Ir in Ni at 400 K
functional: ML-r2SCAN
ΔG$_{seg}$ at grain boundaries: -0.23 eV

Cu host with Re solute at T = 900 K
functional: ML-r2SCAN
ΔG$_{seg}$ at grain boundaries: -0.26 eV

Pd host with Tl solute at T = 900 K
functional: ML-r2SCAN
ΔG$_{seg}$ at grain boundaries: -0.25 eV

Al host with Be solute at T = 800 K
functional: ML-r2SCAN
ΔG$_{seg}$ at grain boundaries: -0.37 eV

Ru host with La solute at T = 750 K
functional: ML-r2SCAN
ΔG$_{seg}$ at grain boundaries: -1.59 eV

Y in Ag at 600 K
functional: ML-r2SCAN
ΔG$_{seg}$ at grain boundaries: -0.40 eV

Tl in W at 600 K
functional: ML-r2SCAN
ΔG$_{seg}$ at grain boundaries: -1.89 eV

Cu host with Br solute at T = 650 K
functional: ML-r2SCAN
ΔG$_{seg}$ at grain boundaries: -1.13 eV